Q: What does ML-r²SCAN give for hexagonal Ni1 Sb1 Y1 in P6_3/mmc, No. 194?
A: The L* (CIELAB colour) is 69.2.

Task: estimate the ML-r²SCAN result for hexagonal Al2 Ga4 Pd3 in P-62m, No. 189.
Answer: L* (CIELAB colour) 82.8

Task: estimate the ML-r²SCAN result for tetragonal Ge9 Mg2 Pt12 Sn1 Sr6 in P-4m2, No. 115.
Answer: L* (CIELAB colour) 78.8

Task: estimate the ML-r2SCAN+rVV10 result for monoclinic B3 O1 Sn1 in C2/m, No. 12.
Answer: L* (CIELAB colour) 71.7

Task: estimate the ML-r²SCAN result for tetragonal Ge1 La1 P1 Ru2 in I4mm, No. 107.
Answer: L* (CIELAB colour) 72.2

Q: What does ML-r²SCAN give for orthorhombic Ca3 Ge6 Pt2 Sr1 in Pmm2, No. 25?
A: The L* (CIELAB colour) is 71.3.

Q: What does ML-r²SCAN give for trigonal Ce1 Fe8 Ge3 Ni1 in P-3m1, No. 164?
A: The L* (CIELAB colour) is 78.8.

Task: estimate the ML-r²SCAN result for Ti4AlGeCu2 in P-6m2.
Answer: L* (CIELAB colour) 76.1